Calculated results with some random noise added

approximate HSE06 gives S on O's site next to Sr on Hf's site in monoclinic HfO2 [P21/c] a transition level above valence band (+2/0) of 2.44 eV.